Predictions of a model fitted to DFT for real and hypothetical materials.

Within ML-DFT (r2SCAN), the (100) surface of orthorhombic La2Rh5Bi3 in No. 72 is found to have a work function φ of 3.74 eV.
Within ML-DFT (r2SCAN), the (101) surface of triclinic Tl2Cd12Zn12Te13Se13 in No. 1 is found to have a specific surface energy of 0.32 J/m^2.